Machine-learning estimates, not calculations

Fm-3m Cu(111) on I222 Ag2BaSnS4(010) / ML-r2SCAN+rVV10 (remark: this method failed a lab check: work of separation) / work of separation: 1.3 J m⁻²